Estimates, from a fitted model

Columns: ML-estimated band gap [electron volts]; ML-estimated thermal conductivity [W/m·K]; ML-estimated Debye temperature [K]; ML-estimated volume per atom [Å³]
La2S4Zn | 2.74 1.38 280 23
CN3Ta | 2.42 7.5 370 12.5
RbZn2BBr2O2.25S0.75 | 5.43 1.60 190 25
HgO15Si3Sr5Te | 3.66 1.38 390 13.8
CuIn0.89Al0.11Se2 | 1.12 3.16 230 24
Nb2SI2O11 | 3.04 1.65 300 15.3
Ti0.95V0.05O2 | 3.11 5.7 710 10.7
Ag2GeS4Zn | 2.54 0.74 250 21